ML-r2SCAN+rVV10 gives a L12 NbRh3 (100)/tetragonal AlInAs2 (100) [zincblende (110)] stack, lattice match 4 (remark: this method failed a lab check) a work of separation per unit area of 3.24 J m⁻².
ML-r2SCAN+rVV10 gives a monoclinic zinc pyrovanadate (110)/trigonal CaMg2As2 (10-11) stack (remark: this method failed a lab check) a work of separation per unit area of 0.89 J m⁻².
ML-r2SCAN+rVV10 gives a CsCl-type NdCd (110)/cubic gallium nitride (110) stack (remark: this method failed a lab check) a work of separation per unit area of 2.18 J m⁻².
ML-r2SCAN+rVV10 gives a cubic ceria (111)/hexagonal aluminum nitride (11-20) stack (remark: this method failed a lab check) a work of separation per unit area of 2.14 J m⁻².
ML-r2SCAN+rVV10 predicts that Fm-3m LiI(100) on Pnma CsPbBr3(010) (remark: this method failed a lab check) has a work of separation per unit area of 0.34 J m⁻².
ML-r2SCAN+rVV10 predicts that I-42m Cu2ZnSiTe4(110) on 6H SiC(10-10) (remark: this method failed a lab check) has a work of separation per unit area of 1.88 J m⁻².
ML-r2SCAN+rVV10 predicts that a triclinic HZO (001) [baddeleyite (001)]/monoclinic zirconium tritelluride (001) stack (remark: this method failed a lab check) has a work of separation per unit area of 0.39 J m⁻².
ML-r2SCAN+rVV10 gives a rhombohedral lanthanum aluminate (10-14)/foordite tin niobate (100) stack (remark: this method failed a lab check) a work of separation per unit area of 0.73 J m⁻².
ML-r2SCAN+rVV10 gives I4/mcm AgAuF4(100) on I-42d CuInSe2(110) (remark: this method failed a lab check) a work of separation per unit area of 0.87 J m⁻².
ML-r2SCAN+rVV10 predicts that Fm-3m NaF(100) on Fm-3m YN(100) (remark: this method failed a lab check) has a work of separation per unit area of 0.45 J m⁻².
ML-r2SCAN+rVV10 gives an orthorhombic lead zirconate (011)/monoclinic lanthanum niobate (010) stack (remark: this method failed a lab check) a work of separation per unit area of 1.04 J m⁻².
ML-r2SCAN+rVV10 predicts that P21/c Ag2SiS3(001) on P21/c LaTaO4(100) (remark: this method failed a lab check) has a work of separation per unit area of 0.67 J m⁻².
ML-r2SCAN+rVV10 predicts that Pbcn Mo2C(010) on P43212 ZnP2(001) (remark: this method failed a lab check) has a work of separation per unit area of 2.53 J m⁻².
ML-r2SCAN+rVV10 gives a cubic calcium sulfide (100)/trigonal tellurium (10-10) stack (remark: this method failed a lab check) a work of separation per unit area of 0.32 J m⁻².
ML-r2SCAN+rVV10 predicts that a rock-salt potassium fluoride (100)/hexagonal silicon nitride (11-20) stack, lattice match 3 (remark: this method failed a lab check) has a work of separation per unit area of 1.55 J m⁻².
ML-r2SCAN+rVV10 predicts that I41md NbAs(001) on P63/mmc GaSe(0001), fit 2 (remark: this method failed a lab check) has a work of separation per unit area of 1.48 J m⁻².
ML-r2SCAN+rVV10 predicts that a silica (001) [I-42d]/Ag3NbTe4 (100) [P-43m] stack (remark: this method failed a lab check) has a work of separation per unit area of 0.79 J m⁻².
ML-r2SCAN+rVV10 predicts that Cmc21 BaZnF4(010) on R-3m Bi2GeTe4(0001) (remark: this method failed a lab check) has a work of separation per unit area of 0.27 J m⁻².
ML-r2SCAN+rVV10 gives a fcc platinum (110)/kesterite CZTS (100) stack (remark: this method failed a lab check) a work of separation per unit area of 2.53 J m⁻².
ML-r2SCAN+rVV10 gives a bcc sodium (110)/hexagonal holmium (0001) stack (remark: this method failed a lab check) a work of separation per unit area of 1.02 J m⁻².
ML-r2SCAN+rVV10 predicts that a rhombohedral BiAlO3 (11-20)/tetragonal Ca4Sb2O (001) stack (remark: this method failed a lab check) has a work of separation per unit area of 1.23 J m⁻².
ML-r2SCAN+rVV10 predicts that a cubic gallium arsenide (110)/hafnium oxide (010) [Pbca] stack (remark: this method failed a lab check) has a work of separation per unit area of 1.03 J m⁻².
ML-r2SCAN+rVV10 gives Cmcm V2B3(010) on F-43m ScPdSb(100) (remark: this method failed a lab check) a work of separation per unit area of 2.67 J m⁻².
ML-r2SCAN+rVV10 predicts that P213 RhSi(100) on R-3c TeO3(11-20), fit 2 (remark: this method failed a lab check) has a work of separation per unit area of 3.32 J m⁻².